Estimated by a model fitted to DFT

ML-predicted r²SCAN+rVV10 run on La2TiO5(100) (Pnma)/YPtSb(110) (F-43m) finished: ideal work of separation = 1.3 J/m²
ML-predicted r²SCAN+rVV10 run on Pmc21 AlGaN2(010) [wurtzite (10-10)] on Cmcm BaCu4S3(010) finished: ideal work of separation = 0.6 J/m²